Rough figures, taken from calculations and perturbed at random

Calculations on the ruthenium–vacancy pair moving on the platinum sublattice in fcc platinum with approximate r²SCAN (remark: The final single points moved r2SCAN's barrier by -0.27 eV, so it depends on the k-points, or on which electronic state a run finds) yield a migration barrier (in all three dimensions) of 1.84 eV.